formula & symmetry & functional & result \\
\hline
B$_{6}$AsIr$_{3}$Se$_{10}$S$_{6}$ & P$\bar{1}$ & ML-HSE06 & estimated band gap E$_{g}$ 1.4 eV \\
Ca$_{7}$Al$_{2}$Co$_{3}$Si$_{2}$Bi$_{6}$ & Cmcm & ML-r2SCAN & shear modulus 32 GPa \\